ML estimates for materials that may not exist.

Q: What does an ML model of a dielectric-dependent hybrid + spin-orbit coupling give for the interface of lanthanum scandate with barium stannate on Ba0.5Pb0.5TiO3(001) (remark: this method failed a lab check)?
A: The band offset CBM(BaSnO3) − CBM(LaScO3) is -3.35 eV.

Task: estimate the ML model of a dielectric-dependent hybrid + spin-orbit coupling result for the interface of β-(Al0.625Ga0.375)2O3 with β-(Al0.375Ga0.625)2O3 on β-In0.25Ga1.75O3(010) (remark: this method failed a lab check).
Answer: band offset CBM(β-Al0.75Ga1.25O3) − CBM(β-Al1.25Ga0.75O3) -0.50 eV